Estimates, from a fitted model

# ML-estimated bulk modulus [GPa]; ML-estimated H_V [GPa]; ML-estimated melting point [K]; ML-estimated atomic volume [Å³ per atom]
H$_{4}$O$_{6}$SSr: 40.8 1.26 730 10.72
CdCl: 23.1 0.483 680 25.8
Co$_{2}$Sr: 74 2.89 1200 18.01
VCa$_{3}$O$_{3}$: 102 6.8 2100 14.63
NiH$_{2}$: 144 4.65 900 5.85
Ir0.69Re0.31: 361 6.0 2900 14.19
B12Nb: 241 30.8 2300 7.60
CuPF$_{7}$: 15.4 2.63 510 13.22
LiSi3BO8: 80 9.4 1400 10.81
BaFe$_{2}$As$_{1.74}$P$_{0.26}$: 72 3.94 1600 20.1
HfTeSO7: 48.2 4.36 1200 14.24
Al$_{7}$Mo$_{3}$: 161 7.0 1900 14.87
CdEuSi (P$\bar{6}$2m): 53 3.23 1300 24.3
NiCuGe$_{2}$O$_{6}$: 93 7.6 1600 11.03
Pt$_{4}$Sb$_{10.82}$Cu$_{1.18}$: 121 5.6 1200 23.2
Ag$_{3}$Ge$_{2}$Ga: 78 2.61 640 18.32
Ga$_{2}$Mg$_{3}$Ge$_{3}$O$_{12}$: 155 12.8 1800 10.28
MgI$_{1.98}$Cl$_{0.02}$O$_{6}$: 24.4 2.85 730 14.76
Fe$_{4}$EuNaP$_{4}$: 76 6.6 1500 15.29
Sn$_{0.975}$Ru$_{0.025}$O$_{2}$: 213 12.4 2100 11.81
Pt$_{3}$EuSe$_{4}$: 86 2.74 1400 21.1
FeHoAsO: 101 5.3 1800 15.64
RhGe$_{2}$: 151 6.0 1300 15.90
Ni$_{4}$CdZr: 167 7.2 1500 13.62
P4H4BrNO6: 18.3 1.98 480 13.39
CeSb$_{12}$Ir$_{4}$: 105 5.7 1500 23.9
HgAu1.6Ag0.4C4N4: 17.3 1.68 530 18.75
Sc$_{8}$La$_{10}$O$_{27}$: 164 8.0 2600 13.52
AlSe: 30.1 1.82 1400 24.3
Mn$_{2}$CeB$_{2}$C: 154 11.7 1900 11.39
W$_{2}$Si: 293 14.7 2500 14.29
Ni$_{2}$Mo$_{3}$C$_{0.42}$N$_{0.58}$: 341 11.1 1700 12.11